Estimates, from a fitted model

# ML-estimated highest phonon frequency [cm-1]; ML-estimated volume per atom [Å³]; ML-estimated bulk modulus [GPa]; ML-estimated Debye θ [K]; ML-estimated enthalpy of formation ΔH_f [eV/atom]
Na4Ga2O5: 703 13.3 65 430 -2.0
Sr1.9Ca0.1Fe0.97Te0.89O6: 762 12.5 156 460 -2.4
KGeFe: 297 24 30.1 230 -0.12
HfSi0.2Ge0.8O4 (space group I41/amd, No. 141): 915 11.1 240 530 -3.1
KHf3: 179 30 36.5 170 0.06
FeCl2.85Br0.15: 389 24 18.4 210 -1.0
KV2CuBrF18: 801 14.6 14.5 220 -2.2
Mn2AlTeO3F5: 796 13.2 69 380 -2.6
BaZr0.27Bi0.001O3.729: 941 15.1 63 300 -2.0
Rb4CdP2: 340 40 16.9 150 -0.44
SrCoI5: 203 39 13.5 120 -0.9
TeP2: 461 25 27.2 240 -0.05
CoAg3S3: 359 18.9 55 190 -0.25
Sr2FeScS5: 401 22 58 300 -1.8
In3Cu6As7O28: 972 12.6 72 380 -1.4
Ba2B2O5 (space group P21/c): 1400 15.2 60 280 -3.1
Y3Co5O12: 714 10.8 190 560 -2.4
ZnTiN2 (space group R-3m, No. 166): 710 10.6 187 500 -1.0
K2LiMnC6N6: 2117 17.1 23.6 270 -0.21
BS0.5Se0.5: 1089 15.3 39.3 380 -0.49
Ba2AgIO6: 689 15.3 94 270 -1.7
LuSbO4: 781 12.2 171 410 -2.7
Tb2MnNiSe6: 240 22 62 220 -1.3
Na6Zr2O7: 635 13.7 69 500 -2.6
Zn2O(TeO4): 806 11.5 135 420 -1.5
CeSi3: 383 18.3 93 410 -0.54
CsGdO2 (space group P21/c, No. 14): 450 20 67 260 -2.9
Si0.98B0.02: 580 19.8 97 610 -0.03
Cs3DyTaV3O13: 973 18.2 50 290 -2.8
Na3WBrO4: 914 17.6 34.6 270 -2.2
K0.2Li1.8SO4: 1213 12.1 38.2 460 -2.1
KHCl2: 1307 24 15.1 230 -1.5